Rough figures, taken from calculations and perturbed at random

We ran approximate HSE06 on the Zr<sub>Hf</sub>–Zr<sub>Hf</sub> center in m-hafnium(IV) oxide and found that its binding energy (positive if they attract) (Zr_Hf(-1) + Zr_Hf(0) → Zr_Hf–Zr_Hf(-1)) is 0 eV.

When the Hf<sub>Al</sub>–N<sub>O</sub> center in alpha-aluminum(III) oxide (space group R-3c) is calculated with approximate HSE06, the transition level above valence band (-1/-2) is 8.01 eV.

When the Al<sub>C</sub>–H<sub>i</sub> center in cubic carbon (C) (space group Fd-3m) is calculated with approximate HSE06, the binding energy (positive if they attract) (Al_C(-1) + H_i(-1) → Al_C–H_i(-2)) is -1.3 eV.

We ran approximate HSE06 on P on C's site next to a vacancy of C in 4H-SiC (space group P63mc) and found that its binding energy (positive if they attract) (between neutral defects) is 2.09 eV.